These calculated values have been blurred a little, so none is exact

Q: What does approximate HSE06 give for a nearest-neighbor pair of Ge substituting for Al and substitutional Ge on the Al sublattice in α-Al2O3?
A: The fixed-charge binding energy for Ge_Al(-1) + Ge_Al(-1) → Ge_Al–Ge_Al(-2) is -0.09 eV.